Properties predicted by machine learning for real and hypothetical materials:

[ML-r2SCAN] uranium tungsten oxide (UWO5) in Pcca: heat of formation = -2.89 eV atom⁻¹
[ML-HSE06] Y3Ta10S17O2 in C2/m: estimated Eg = 0.00 eV
[ML-r2SCAN+rVV10] bilayer HfZrS6 (remark: this method failed a lab check): work of adhesion (Wad) = 0.325 J m-2
[ML-r2SCAN] amorphous Si43La30Ta27 oxynitride with 39% N (remark: a learned potential made the glass): formation energy = -2.41 eV atom⁻¹
[ML-r2SCAN+rVV10 with HSE06 band edges] InHfSbS5 in Cm, Pb on S's site, in the growth that favours it most (remark: further charges may be stable): formation energy (EF = Eg/2) = 1.92 eV
[ML-r2SCAN] Sr2ZnFe10 intermetallic in Pmm2: ωp = 3.09 eV
[ML-r2SCAN+rVV10 with HSE06 band edges] VTe2/single-layer BiOBr junction (remark: this method failed a lab check): n-type barrier height = -0.01 eV
[ML-r2SCAN] ReIrAl3 intermetallic in R3: ωp = 2.72 eV